Learned estimates of DFT results (not simulated directly)

[ML-r2SCAN+rVV10 with HSE06 band edges] Sb₂S₃(100)/BaSnO₃(110) heterostructure: E_v(Sb₂S₃) - E_v(BaSnO₃) = 1.95 eV
[ML-r2SCAN+rVV10 with HSE06 band edges] Na(110) deposited on ScPO₄(100) (zircon structure): n-type barrier height = 1.06 eV
[ML-r2SCAN+U and HSE06] CrCo2Sn2F17 (Pmn21): high-frequency dielectric constant ε_∞ = 2.37
[ML-r²SCAN] SrCd₃O₄ (Pmn2₁, orthorhombic) (remark: without LO-TO splitting): highest phonon wavenumber at q = 0 (without LO–TO splitting) = 494 cm⁻¹
[ML-r2SCAN+rVV10 with HSE06 band edges] TiN(100) deposited on K₂PdCl₆(100) (remark: this method failed a lab check): n-type barrier height = 0.60 eV
[ML-r²SCAN] RaNi5As2 (Immm): Drude plasma frequency = 2.98 eV
[ML-r²SCAN] Zr₀.₆₈Al₀.₂₄P₀.₀₈O₁.₉₂ glass (remark: a learned potential made the glass): total dielectric constant (electronic + ionic) = 17.9
[ML-r2SCAN+rVV10 with HSE06 band edges] GaSb(110)/rhombohedral CuAlO₂(11-20) heterostructure, fit 2: E_v(GaSb) - E_v(CuAlO₂) = 1.53 eV
[ML-HSE06] Sn4SeS3 (P-1), (1-12) surface, from the bulk band edges: ionization potential (IP) = 5.04 eV
[ML-r2SCAN+rVV10 with HSE06 band edges] AgInSe₂ (I-42d, tetragonal), N-on-Se substitution (remark: further charges may be stable): (0/−1) charge transition level above the VBM = 0.15 eV
[ML-r2SCAN and r2SCAN+rVV10] CaYAsSe (R3m): high-frequency dielectric constant ε_∞ = 8.00
[ML-r2SCAN+rVV10] As(01-12)/1L BiOBr junction: rigid work of separation = 0.27 J/m2